Estimates for ideal, clean interfaces

formula & method & remark & work of separation (WoS) [J/m^2] \\
\hline
Fm-3m ThGe(100) on I-42d CuPN2(101) & ML-estimated r2SCAN+rVV10 & this method failed a lab check: work of separation & 2.9 \\